Neural-network predictions for known or invented materials

We ran ML-r2SCAN+rVV10 on Au₂CdS₄Si in No. 81 and found that its specific heat at constant volume at 298 K is 0.264 J g⁻¹ K⁻¹.
We ran ML-DFT-r2SCAN on BiCa₂O₆V in No. 36 and found that its specific heat at constant volume at 298 K is 0.447 J g⁻¹ K⁻¹.
We ran ML-DFT-r2SCAN on NiO₄S in No. 88 and found that its specific heat at constant volume at 298 K is 0.619 J g⁻¹ K⁻¹.
When F₃Y in No. 62 is calculated with ML-DFT-r2SCAN, the specific heat at constant volume at 298 K is 0.580 J g⁻¹ K⁻¹.
When Sr3LaPdNbO8 in P1 is calculated with ML-r2SCAN+U, the specific heat at constant volume at 298 K is 0.398 J g⁻¹ K⁻¹.
We ran ML-r2SCAN+rVV10 on CeS₂ in No. 164 and found that its specific heat at constant volume at 298 K is 0.347 J g⁻¹ K⁻¹.
We ran ML-DFT-r2SCAN on Rb2SrF4 in Pnma and found that its specific heat at constant volume at 298 K is 0.490 J g⁻¹ K⁻¹.
When FeKLiO₂ in No. 66 is calculated with ML-r2SCAN+U, the specific heat at constant volume at 298 K is 0.770 J g⁻¹ K⁻¹.
When BaAl2Sn2 in P4/nmm is calculated with ML-DFT-r2SCAN, the specific heat at constant volume at 298 K is 0.278 J g⁻¹ K⁻¹.
We ran ML-DFT-r2SCAN on BrClF₆GePbZr in No. 160 and found that its specific heat at constant volume at 298 K is 0.404 J g⁻¹ K⁻¹.
We ran ML-DFT-r2SCAN on Ac₂O₃ in No. 114 and found that its specific heat at constant volume at 298 K is 0.225 J g⁻¹ K⁻¹.
We ran ML-r2SCAN+U on MoNiO₄ in No. 13 and found that its specific heat at constant volume at 298 K is 0.501 J g⁻¹ K⁻¹.
When Be₂LiLu₇O₁₄ in No. 2 is calculated with ML-DFT-r2SCAN, the specific heat at constant volume at 298 K is 0.315 J g⁻¹ K⁻¹.
When BiO₈P₂Sc in No. 119 is calculated with ML-DFT-r2SCAN, the specific heat at constant volume at 298 K is 0.452 J g⁻¹ K⁻¹.
We ran ML-DFT-r2SCAN on CuLaMn₄Se₈ in No. 216 and found that its specific heat at constant volume at 298 K is 0.319 J g⁻¹ K⁻¹.
When MgO₆PbTl₂ in No. 146 is calculated with ML-DFT-r2SCAN, the specific heat at constant volume at 298 K is 0.280 J g⁻¹ K⁻¹.